## crystalline Nb3W on amorphous Al2O3
ML-r²SCAN results
remark: a learned potential made the glass
work of separation with slabs frozen at the interface geometry: 3.0 J/m^2

## AuSr on amorphous Al2O3 with 4.5 O/nm² between them
ML-r²SCAN results
remark: a learned potential made the glass
work of separation with slabs frozen at the interface geometry: 2.4 J/m^2

## crystalline Nb3Re on amorphous ZrO2
ML-r²SCAN results
remark: a learned potential made the glass
work of separation with slabs frozen at the interface geometry: 3.5 J/m^2

## a-HfSiO4–Al3Au interface
ML-r²SCAN results
remark: a learned potential made the glass
work of separation with slabs frozen at the interface geometry: 1.3 J/m^2

## a-ZrO2–crystalline Ti3HfC4 interface, with 4.5 interfacial O atoms per nm²
ML-r²SCAN results
remark: a learned potential made the glass
work of separation with slabs frozen at the interface geometry: 4.4 J/m^2

## a-HfSiO4–CaLu interface
ML-r²SCAN results
remark: a learned potential made the glass
work of separation with slabs frozen at the interface geometry: 3.0 J/m^2

## a-SiO2–ReSi interface
ML-r²SCAN results
remark: a learned potential made the glass
work of separation with slabs frozen at the interface geometry: 0.5 J/m^2

## a-ZrO2–crystalline Re3MoN4 interface
ML-r²SCAN results
remark: a learned potential made the glass
work of separation with slabs frozen at the interface geometry: 2.2 J/m^2